Surrogate-model predictions

* bulk hexagonal BN, La on B's site next to a vacancy of N: surrogate HSE06 binding energy for E_F pinned at the valence band's top 2.67 eV
* zinc-blende CdTe, single Ag atom replacing Cd immediately neighbouring W substituting for Cd: ML-estimated HSE06 binding energy for Ag_Cd(-1) + W_Cd(+2) → Ag_Cd–W_Cd(+1) 0.55 eV
* wurtzite GaN [P63mc], interstitial carbon beside a Zn_Ga substitution: ML-HSE06 complex binding energy, Zn_Ga(-1) + C_i(0) → Zn_Ga–C_i(-1) 0.51 eV
* rutile SnO2 [P42/mnm], Be interstitial paired with P at a site normally held by O at nearest-neighbour distance: estimated HSE06 fixed-charge binding energy (q = +5) -1.47 eV
* alpha-Al2O3, O_Al substitution next to Zn on the Al site: surrogate HSE06 complex binding energy with E_F at mid-gap 0.28 eV
* InGaZnO4 [P2/m], Se_O-Cr_i pair, an ordered alloy: ML-estimated HSE06 binding energy associated with Se_O(0) + Cr_i(+1) → Se_O–Cr_i(+1) 0.26 eV
* HfZrO4 [Pc], Na interstitial and Zn occupying one Hf site side by side, an ordered alloy: surrogate HSE06 binding energy (positive if they attract) (Zn_Hf(0) + Na_i(+1) → Zn_Hf–Na_i(+1)) 0.75 eV
* monoclinic ZrO2, B_Zr-H_i pair: estimated HSE06 binding energy for all-neutral constituents 5.27 eV
* zinc-blende GaAs, Nb on Ga's site next to Se on As's site: ML-predicted HSE06 complex binding energy for total charge +1 0.34 eV
* diamond (C), Cl_C substitutional defect next to O at an interstitial site: ML-predicted HSE06 energy released by the reaction Cl_C(+3) + O_i(0) → Cl_C–O_i(+3) 1.19 eV
* 4H-SiC, interstitial iron beside an aluminum atom occupying a silicon site: surrogate HSE06 binding energy for E_F pinned at the valence band's top 1.21 eV
* monoclinic HfO2, C on O's site next to W on Hf's site: estimated HSE06 binding energy of the -3 complex -0.04 eV